Machine-learning estimates, not calculations

Q: What does ML-estimated HSE06 give for the 1NN complex of substitutional Ge on the In site with one S atom in place of a host O atom in bixbyite In2O3 (remark: shallow levels aren't counted)?
A: The transition level above valence band (+7/+5) is 0.41 eV.

Q: What does estimated r2SCAN give for interstitial S atoms, q = 0 in ZrO2 (monoclinic)?
A: The migration barrier is 1.74 eV.

Task: estimate the ML-predicted HSE06 result for Hf in place of one La atom beside C in place of one O atom in hexagonal La2O3.
Answer: binding energy of the -1 complex 0.97 eV

Task: estimate the surrogate HSE06 result for a complex of silver substituting for gallium and a manganese interstitial in InGaZnO4 (space group P2/m) (an ordered alloy).
Answer: binding energy (positive if they attract) (Ag_Ga(-1) + Mn_i(+3) → Ag_Ga–Mn_i(+2)) 2.6 eV

Q: What does surrogate HSE06 give for Co atom at an interstitial site carrying total charge +3 in Al2O3 (θ-phase)?
A: The migration enthalpy is 1.35 eV.

Q: What does estimated HSE06 give for interstitial H next to the Te_C substitutional defect in diamond (remark: shallow levels aren't counted)?
A: The energy of the +1/0 transition above the valence band top is 4.4 eV.

Task: estimate the estimated HSE06 result for interstitial Be directly beside the N-on-O substitution in wurtzite ZnO.
Answer: binding energy of the neutral pair 2.94 eV

Q: What does ML-HSE06 give for a single C interstitial with one S atom in place of a host O atom as its nearest neighbour in α-quartz SiO2?
A: The binding energy for S_O(0) + C_i(0) → S_O–C_i(0) is 1.07 eV.